Predictions of a model fitted to DFT:

| formula | symmetry | system | method | remark | result |
|---|---|---|---|---|---|
| Sr<sub>2</sub>CuGaO<sub>3</sub>S | P4/nmm, no. 129 | - | ML-r²SCAN | - | average lattice thermal conductivity κ<sub>L</sub> at 300 K without isotope scattering (Boltzmann transport equation, r2SCAN) 2.9 W m⁻¹ K⁻¹ |
| IrP2O5 | C2/c | (001) surface | ML-r²SCAN | - | r²SCAN adsorption energy of OOH 3.5 eV |
| Na<sub>2</sub>TlBiBr<sub>4</sub>Cl<sub>2</sub> | Pmn2<sub>1</sub>, no. 31 | - | ML-HSE06 | - | estimated bandgap 3.4 eV |
| amorphous titanium niobium oxide (Nb/(Ti+Nb) = 0.34) | - | - | ML-r²SCAN with HSE06's shift | a learned potential made the glass; this method failed a lab check | estimated E<sub>g</sub> (Tauc) 4.0 eV |